These calculated values have been blurred a little, so none is exact

monoclinic HfO2, 1NN complex of one S atom in place of a host O atom with S substituting for O | approximate HSE06 (remark: a level of S_O–S_O may be missing) | binding energy (positive if they attract) (S_O(-1) + S_O(0) → S_O–S_O(-1)): 0.02 eV
theta-Al2O3, Ga on Al's site next to Ga on Al's site | approximate HSE06 | association energy for Ga_Al(0) + Ga_Al(0) → Ga_Al–Ga_Al(0): -0.15 eV
2H-AlN, Sc_Al-Y_Al pair | approximate HSE06 | neutral complex dissociation energy: 0.05 eV
alpha-quartz SiO2 in P3221, C at a Si site next to a Cu_i interstitial | approximate HSE06 (remark: C_Si–Cu_i(-2) can rearrange into a lower defect; the host may rearrange around C_Si–Cu_i(-2); some electrons of C_Si–Cu_i(-2) may be the host's own; C_Si–Cu_i can rearrange into a lower defect; the host may rearrange around Cu_i(-1)) | reaction energy gain for C_Si(0) + Cu_i(-1) + e⁻ → C_Si–Cu_i(-2): 1.93 eV
β-Ga2O3, Ti_int(+2) | approximate HSE06 (remark: In r2SCAN a form with the displaced host atom further from the guest, or the host further rearranged, lies up to 0.2 eV below the lowest compact form; In r2SCAN, at the highest saddle, a mostly filled level lies 0.21 eV above the host's conduction edge, so with that method's gap the defect may not hold this charge there; The program warned of excitonic_instability at the lowest form or on the highest hop, so an electronic state may not be the lowest; At the highest saddle the closed shell isn't the lowest electronic state) | migration barrier (along [0 0 1]): 1.73 eV
monoclinic ZrO2 in P21/c, Ti replacing a Zr atom beside Sc on the Zr site | approximate HSE06 (remark: the host may rearrange around Sc_Zr–Ti_Zr(+1); the host may rearrange around Sc_Zr–Ti_Zr(+2)) | thermodynamic charge transition level (+2/+1) from the valence band: 0.24 eV
hexagonal GaN, nearest-neighbor pair of a N vacancy and Mn in place of one Ga atom | approximate HSE06 | pair binding energy for a Fermi level at the valence band's top: -0.37 eV
4H-SiC, first-neighbour pair formed by substitutional Si on the C site and one Sc atom in place of a host Si atom | approximate HSE06 (remark: Sc_Si–Si_C(+4) may not be converged) | binding energy (positive if they attract) (Sc_Si(0) + Si_C(+1) + 3 h⁺ → Sc_Si–Si_C(+4)): 3.16 eV